Learned estimates of DFT results for real and hypothetical materials (not calculations).

Calculations on SrHf0.5Ti0.5O3/Ba0.5Sr0.5GeO3 on K0.5Ag0.5NbO3(001) with an ML model of a dielectric-dependent hybrid with spin–orbit coupling (remark: this method failed a lab check) yield a valence band offset of SrHf0.5Ti0.5O3 with respect to Ba0.5Sr0.5GeO3 of -0.4 eV.
With an ML model of a dielectric-dependent hybrid with spin–orbit coupling, we obtain for the silver niobate–potassium tantalate heterointerface, coherently strained to (001)-oriented NdScO3 (remark: this method failed a lab check) a valence band offset of AgNbO3 with respect to KTaO3 of 0.8 eV.